crystalline Mo3AlN4 gate on ZrO2 by ML-r2SCAN meta-GGA (remark: a learned potential made the glass) => work of separation W_sep without relaxation 2.5 J/m^2
Ca3Ir gate on Al2O3 by ML-r2SCAN meta-GGA (remark: a learned potential made the glass) => work of separation W_sep without relaxation 2.4 J/m^2
Sn3Ti gate on ZrO2 by ML-r2SCAN meta-GGA (remark: a learned potential made the glass) => work of separation W_sep without relaxation 1.1 J/m^2
CoAl gate on SiO2 by ML-r2SCAN meta-GGA (remark: a learned potential made the glass) => work of separation W_sep without relaxation 0.7 J/m^2